Within ML-r2SCAN, MnRu5In4 (P4/mmm) is found to have a shear modulus of 87 GPa. Within ML-HSE06, a Zn5Te4Se(0 1 0) slab (Imm2, orthorhombic) (from the bulk band edges) is found to have an ionization potential of 5.6 eV. Na3TbBr6 (sodium terbium bromide) (P-31c, trigonal) was studied in ML-r²SCAN+rVV10, where its hole mass equals 3.1 m_e. ZrRb2K2PoSe3 (P-1, triclinic) (temperature: 300) was studied in ML-r2SCAN, where its mean lattice thermal conductivity with one isotope of each element at 300 K by the Boltzmann equation in r2SCAN equals 0.31 W/(m K). the Zn(10-10)/PtSe2 monolayer junction was studied in ML-r²SCAN+rVV10, where its unrelaxed work of separation equals 0.5 J/m². Within ML-r2SCAN, the (10-10) surface of SrAgP (strontium silver phosphide) (P-6m2, hexagonal) is found to have a surface energy of 0.9 J/m². Within ML-GW (G₀W₀@r²SCAN), Cd9Sr3Te2Se6S4 (C2/m, monoclinic) is found to have a predicted band gap of 2.1 eV. LaCuOSe(100) with a Mg2GeO4(110) overlayer was studied in ML-r²SCAN+rVV10 with HSE06 band edges, where its valence offset (film less substrate) equals -3.2 eV. The (0 1 1) surface of In2GaAlAs4 (indium gallium aluminum arsenide) (Pc, monoclinic) was studied in ML-r2SCAN, where its ionization potential equals 5.2 eV. crystalline TiVC2/amorphous ZrO2, interfacial oxygen 4.5 nm⁻² was studied in ML-r2SCAN (remark: a learned potential made the glass; this method failed a lab check), where its effective work function equals 3.7 eV. Within ML-r2SCAN, SrMgP2O7 (P21/c) is found to have a mean electron effective mass of 0.5 electron masses. Y8Sc7CrO24 (yttrium scandium chromium oxide) (P-1, triclinic) was studied in ML-r2SCAN, where its shear modulus equals 87 GPa. Si2TeSe3 (Pm, monoclinic) was studied in ML-r²SCAN+rVV10 (remark: without LO-TO splitting), where its highest zone-center phonon frequency equals 479 cm⁻¹. Within ML-r²SCAN+rVV10, Pmmn Cu3Ge(100) on Pca21 HfO2(100) (remark: this method failed a lab check) is found to have a work of separation of 0.9 J/m². Within ML-r²SCAN with HSE06 band edges, a Si atom occupying an Al lattice site in AgZn2AlS4 (silver zinc aluminum sulfide) (I-42m, tetragonal) (remark: further charges may be stable) is found to have a transition level above valence band (+1/0) of 3.0 eV. Within ML-HSE06, Li5GaF8 (lithium gallium fluoride) (C2/c, monoclinic) is found to have a predicted band gap of 9.4 eV.